Surrogate-model predictions

Formula, Space group, System, Theory, Result
orthorhombic Si2N2O, -, V_N-Co_i complex, estimated HSE06, "complex binding energy, v_N(-1) + Co_i(-1) → v_N–Co_i(-2) 1.9 eV"
4H-SiC, -, single Ag atom replacing C and O at a site normally held by Si on neighbouring sites, ML-predicted HSE06, fixed-charge binding energy for Ag_C(+1) + O_Si(+1) → Ag_C–O_Si(+2) 2.89 eV
diamond cubic silicon, -, complex of interstitial Fe and interstitial vanadium, ML-estimated HSE06, binding energy (positive if they attract) (Fe_i(+1) + vanadium_i(+1) → Fe_i–vanadium_i(+2)) 0.24 eV
zinc-blende CdTe, F-43m, Ba in place of one Cd atom next to a P atom occupying a Cd site, ML-HSE06, binding energy (attraction positive) for Ba_Cd(0) + P_Cd(+1) → Ba_Cd–P_Cd(+1) 0.45 eV
rutile SnO2, -, substitutional In on the Sn site and Ca at a site normally held by Sn on neighbouring sites, ML-estimated HSE06, binding energy (positive if they attract) (Fermi level at the conduction band's bottom) -0.85 eV
tetragonal SrTiO3, I4/mcm, complex of As replacing an O atom and an As atom occupying a Sr site, surrogate HSE06, pair binding energy at total charge -2 1.09 eV
wurtzite GaN, -, Nb in place of one Ga atom paired with a Ni atom at an interstitial site, surrogate HSE06, fixed-charge binding energy for Nb_Ga(+1) + Ni_i(0) → Nb_Ga–Ni_i(+1) 0.43 eV
α-Al2O3, R-3c, O at a site normally held by Al adjacent to an extra Fe atom between lattice sites, ML-estimated HSE06, charge-conserving binding energy for O_Al(+1) + Fe_i(+1) → O_Al–Fe_i(+2) 1.95 eV
zinc-blende GaSb, -, B on Ga's site next to N on Sb's site, ML-predicted HSE06, fixed-charge binding energy (q = -2) -0.01 eV
monoclinic ZrO2, P21/c, In on Zr's site next to P on O's site, surrogate HSE06, pair binding energy for a Fermi level at the host's own trapped hole's level 1.24 eV
rutile TiO2, -, empty Ti lattice site directly beside a single Be atom replacing Ti, ML-estimated HSE06, reaction energy gain for Be_Ti(0) + v_Ti(0) → Be_Ti–v_Ti(0) 0.87 eV
β-Ga2O3, -, N in place of one O atom next to a Cu_i interstitial, surrogate HSE06, energy released by the reaction N_O(+2) + Cu_i(+2) → N_O–Cu_i(+4) -1.13 eV
monoclinic HfO2, -, first-neighbour pair formed by one Br atom in place of a host O atom and S substituting for O, ML-estimated HSE06, binding energy when E_F lies at mid-gap 0.49 eV
quartz-type GeO2, -, Mn on Ge's site next to Nb on Ge's site, surrogate HSE06, fixed-charge binding energy for Mn_Ge(-1) + Nb_Ge(+1) → Mn_Ge–Nb_Ge(0) 1.25 eV
zinc-blende ZnS, -, Si_Zn-Mn_i pair, ML-estimated HSE06, binding energy (attraction positive) for Si_Zn(+2) + Mn_i(+1) → Si_Zn–Mn_i(+3) -0.72 eV
bixbyite In2O3, -, Si_In-Cr_i complex, surrogate HSE06, binding energy (positive if they attract) (between neutral defects) 0.84 eV
InGaZnO4, P2/m, "Mg_Ga-Si_Ga complex, an ordered alloy", ML-estimated HSE06, defect-pair binding energy for Mg_Ga(-1) + Si_Ga(+1) → Mg_Ga–Si_Ga(0) 0.5 eV
zinc-blende InP, -, Cl on P's site next to interstitial H, ML-HSE06, "binding energy, neutral complex from neutral partners 1.07 eV"
bulk 2H-MoS2, -, Be interstitial beside N replacing a S atom, estimated HSE06, binding energy at E_F = the conduction band's bottom 1.51 eV
ZnTe, F-43m, N at a Te site paired with Sc on the Zn site, surrogate HSE06, binding energy of the neutral pair 2.85 eV
cubic diamond (C), -, Cl_i interstitial paired with a H interstitial, ML-estimated HSE06, energy released by the reaction Cl_i(+1) + H_i(+1) → Cl_i–H_i(+2) 0.06 eV
wurtzite BeO, P63mc, tungsten substituting for beryllium next to zinc at a beryllium site, ML-estimated HSE06, charge-conserving binding energy for W_Be(-2) + Zn_Be(-1) → W_Be–Zn_Be(-3) 0.72 eV
HfZrO4, Pc, "nearest-neighbor pair of substitutional titanium on the hafnium sublattice and substitutional manganese on the hafnium sublattice, an ordered alloy", ML-predicted HSE06, binding energy associated with Mn_Hf(-3) + Ti_Hf(-1) → Mn_Hf–Ti_Hf(-4) -0.26 eV
rock-salt MgO, -, interstitial K and the Cl_O substitutional defect side by side, ML-estimated HSE06, neutral binding energy -0.11 eV
α-quartz SiO2, -, F_O-Be_i pair, surrogate HSE06, pair binding energy (F_O(+1) + Be_i(0) → F_O–Be_i(+1)) 3.44 eV
wurtzite ZnO, -, H at an interstitial site directly beside the Cu interstitial, ML-HSE06, binding energy for Cu_i(+1) + H_i(+1) + 2 e⁻ → Cu_i–H_i(0) -0.16 eV
zinc-blende GaAs, -, 1NN complex of the C-on-As substitution with Al substituting for Ga, surrogate HSE06, pair binding energy for a Fermi level at mid-gap 0.07 eV
bulk hexagonal BN, -, Ca_B-Ge_B complex, ML-predicted HSE06, binding energy with pair and constituents neutral 2.71 eV
cubic Sc₂O₃, "Ia3̄, cubic", complex of an interstitial Mn atom and an interstitial vanadium atom, estimated HSE06, pairing energy for (Mnᵢ-vanadiumᵢ)⁰ from Mnᵢ⁰ + vanadiumᵢ⁰ (positive = bound) 0.84 eV
α-SnO, P4/nmm, "Mg on Sn's site next to interstitial vanadium (V, which isn't a vacancy)", ML-estimated HSE, E_bind for Fermi energy at mid-gap (energy released on pairing) 1.99 eV
diamond-cubic germanium, -, sodium interstitial adjacent to a vanadium interstitial, ML-hybrid DFT (HSE06), E_bind for neutral defects (isolated defects minus complex) 0.47 eV
"hafnon, HfSiO4", -, interstitial Ni next to interstitial O, ML-predicted HSE06, fixed-charge binding energy for Ni_i(+1) + O_i(-2) → Ni_i–O_i(-1) 1.55 eV